PrSbO<sub>4</sub> (P2<sub>1</sub>/c, #14) / ML-HSE06 / static permittivity 15.2
CuMnAs (001)/gallium phosphide (100) Schottky contact / ML-r2SCAN+rVV10 with HSE06 band edges (remark: this method failed a lab check) / electron barrier 1.54 eV